Surrogate-model predictions

{"formula": "diamond cubic Si", "sg": "Fd-3m", "case": "N_Si substitutional defect with interstitial Na as its nearest neighbour", "xc": "ML-HSE06", "fixed-charge binding energy for N_Si(-1) + Na_i(+1) → N_Si–Na_i(0) [eV]": 1.16}
{"formula": "wurtzite GaN", "case": "Li_i interstitial beside a Be_i interstitial", "xc": "ML-estimated HSE06", "binding energy (attraction positive) for Be_i(+2) + Li_i(+1) → Be_i–Li_i(+3) [eV]": -0.76}
{"formula": "HfZrO4", "sg": "Pc", "case": "P on Hf's site next to a vacancy of Zr, an ordered alloy", "xc": "estimated HSE06", "binding energy, neutral complex from neutral partners [eV]": 3.9}
{"formula": "orthorhombic Si2N2O", "case": "P_Si-C_i complex", "xc": "ML-HSE06", "remark": "shallow levels aren't counted", "thermodynamic 0/-1 level above the valence band [eV]": 3.32}
{"formula": "ferroelectric orthorhombic HfO2", "case": "complex of a N_O substitution and S at an O site", "xc": "ML-predicted HSE06", "reaction energy gain for N_O(-1) + S_O(-2) → N_O–S_O(-3) [eV]": -0.01}
{"formula": "wurtzite ZnO", "case": "La on Zn's site next to a vacancy of O", "xc": "surrogate HSE06", "neutral complex dissociation energy [eV]": 0.29}
{"formula": "4H-SiC", "sg": "P63mc", "case": "interstitial Li beside a vacancy on the Si site", "xc": "estimated HSE06", "binding energy (positive if they attract) (between neutral defects) [eV]": 4.27}
{"formula": "cubic BAs", "sg": "F-43m", "case": "Ag_B-Re_B pair", "xc": "ML-predicted HSE06", "remark": "shallow levels aren't counted", "location of ε(+2/+1) above the valence band edge [eV]": 0.08}
{"formula": "zinc-blende InP", "case": "As replacing an In atom next to Mg replacing an In atom", "xc": "estimated HSE06", "defect-pair binding energy for As_In(+1) + Mg_In(-1) → As_In–Mg_In(0) [eV]": 0.35}
{"formula": "InGaZnO4", "sg": "P2/m", "case": "Si on the Ga sublattice adjacent to Ag occupying one Zn site, an ordered alloy", "xc": "estimated HSE06", "binding energy (attraction positive) for Ag_Zn(-1) + Si_Ga(+1) → Ag_Zn–Si_Ga(0) [eV]": 0.53}
{"formula": "monoclinic ZrO2", "case": "first-neighbour pair formed by the Ga_Zr substitutional defect and interstitial Fe", "xc": "ML-estimated HSE06", "binding energy (positive if they attract) (Ga_Zr(-1) + Fe_i(+1) → Ga_Zr–Fe_i(0)) [eV]": 0.82}
{"formula": "β-Ga2O3", "case": "Al on Ga's site next to N on O's site", "xc": "ML-estimated HSE06", "remark": "shallow levels aren't counted", "thermodynamic charge transition level (+5/+4) from the valence band [eV]": 0.26}